orthorhombic YIrV2 (space group Immm) | ML-r²SCAN | Pugh ratio (K/G) 2.06
tetragonal SrSO4 (space group I41/a) | ML-r²SCAN | Pugh ratio (K/G) 2.18
orthorhombic AlNpO4 (space group Cmmm) | ML-r²SCAN | Pugh ratio (K/G) 2.17
Fe5ReNi2O11 (space group P-1) | ML-r2SCAN+U | Pugh ratio (K/G) 2.65
monoclinic DyNi2Sn (space group Pm) | ML-r²SCAN | Pugh ratio (K/G) 2.73
rhombohedral Ba2Pd6MnNi (space group R-3m) | ML-r²SCAN | Pugh ratio (K/G) 3.13
triclinic Li2BaCoV2O8 (space group P-1) | ML-r2SCAN+U | Pugh ratio (K/G) 1.91
CrSbO3 (space group Pnma) | ML-r2SCAN+U | Pugh ratio (K/G) 1.78
cubic CsSrCl3 (space group Pm-3m) | ML-r2SCAN+rVV10 | Pugh ratio (K/G) 2.13
monoclinic Sr4SO6 (space group P2/m) | ML-r2SCAN+U | Pugh ratio (K/G) 1.96
La3Ir2NiSn3 (space group P-62m) | ML-r²SCAN | Pugh ratio (K/G) 2.21
tetragonal Sc3InAl2 (space group P4/mmm) | ML-r²SCAN | Pugh ratio (K/G) 1.62
orthorhombic V3GaSiNi2SnGe2 (space group Cmmm) | ML-r²SCAN | Pugh ratio (K/G) 1.68
Mn2V3Ba (space group P-3m1) | ML-r²SCAN | Pugh ratio (K/G) 1.71
monoclinic La3Cu4Ga2 (space group C2/m) | ML-r²SCAN | Pugh ratio (K/G) 3.44
Ti4AgAlN2 (space group P-6m2) | ML-r²SCAN | Pugh ratio (K/G) 1.60
tetragonal Lu4TiN4 (space group I4/m) | ML-r²SCAN | Pugh ratio (K/G) 1.42
orthorhombic MgBiGaLa2O7 (space group Cmm2) | ML-r²SCAN | Pugh ratio (K/G) 2.05
triclinic C12H22Cl2O2S2 (space group P-1) | ML-r2SCAN+rVV10 | Pugh ratio (K/G) 2.20
tetragonal V2Cu3 (space group I4/mmm) | ML-r²SCAN | Pugh ratio (K/G) 2.45
Na2Be3S4 (space group Ibam) | ML-r²SCAN | Pugh ratio (K/G) 1.82
orthorhombic Cu3Zn2Al (space group Cmmm) | ML-r²SCAN | Pugh ratio (K/G) 2.81
tetragonal V2Co3In (space group P4/mmm) | ML-r²SCAN | Pugh ratio (K/G) 1.97
tetragonal CuAl2S4 (space group I-42m) | ML-r²SCAN | Pugh ratio (K/G) 2.24
BaIrCuZn (space group R3m) | ML-r²SCAN | Pugh ratio (K/G) 2.76
Ni4RuSi5 (space group P4/mmm) | ML-r²SCAN | Pugh ratio (K/G) 3.27
hexagonal Sc6CoSn2 (space group P-62m) | ML-r²SCAN | Pugh ratio (K/G) 1.78
tetragonal Sr2PdPt3Ge4 (space group P-4m2) | ML-r²SCAN | Pugh ratio (K/G) 3.25
TaCrB4 (space group P6/mmm) | ML-r²SCAN | Pugh ratio (K/G) 1.189
monoclinic Eu2Y4O5F8 (space group P21/c) | ML-r2SCAN+rVV10 | Pugh ratio (K/G) 2.16
Mg3Zr6Cd9RhSe2 (space group Cmcm) | ML-r²SCAN | Pugh ratio (K/G) 2.12
K2SbBr6 (space group Fm-3m) | ML-r2SCAN+rVV10 | Pugh ratio (K/G) 2.35